Calculated results with some random noise added

When the Al_Zr-Ga_Zr complex in monoclinic ZrO2 (space group P21/c) is calculated with approximate HSE06 (remark: the host may rearrange around Al_Zr–Ga_Zr(+1); the host may rearrange around Al_Zr(+1)), the fixed-charge binding energy for Al_Zr(+1) + Ga_Zr(0) → Al_Zr–Ga_Zr(+1) is 1.53 eV.

When interstitial Ni in the +2 charge state in BN (zinc-blende, unpaired electrons: 2) is calculated with approximate HSE06, the kinetic barrier to long-range diffusion (in all three dimensions) is 1.85 eV.

When W on interstitial sites in the +2 charge state in GaN (space group P63mc) (wurtzite, unpaired electrons: 2) is calculated with approximate r2SCAN, the migration energy (within the (0 0 1) plane) is 0.48 eV.

We ran approximate r2SCAN on the +2 state of diffusing Ta interstitials in rhombohedral LaAlO3 (unpaired electrons: 1) and found that its migration barrier (in all three dimensions) is 0.7 eV.

When Sc substituting for Hf beside Ba in place of one Hf atom in monoclinic HfO2 is calculated with approximate HSE06 (remark: the host may rearrange around Ba_Hf–Sc_Hf(0); the host may rearrange around Ba_Hf(+1); a lower state of Ba_Hf(+1) may be missing), the defect-pair binding energy for Ba_Hf(+1) + Sc_Hf(-1) → Ba_Hf–Sc_Hf(0) is 0.84 eV.

When a nearest-neighbor pair of a H interstitial and a Li atom occupying a Ga site in monoclinic Ga2O3 is calculated with approximate HSE06, the energy gain upon Li_Ga(-2) + H_i(+1) → Li_Ga–H_i(-1) is 1.33 eV.

We ran approximate r2SCAN on interstitial P in charge state -1 in ZnS (zinc-blende) and found that its rate-limiting migration barrier (in all three dimensions) is 0.49 eV.

When migration of interstitial Mg in InP (space group F-43m) (zinc-blende, charge +2) is calculated with approximate r2SCAN, the hopping barrier for long-range diffusion (in all three dimensions) is 1.18 eV.